A fitted model's guesses for materials that may not exist

Crystal & Space group & Functional & Normal-incidence reflectance below the band gap \\
\hline
thallium(I) orthophosphate (Tl3PO4) & Pnma, orthorhombic & ML-r²SCAN & 0.125 \\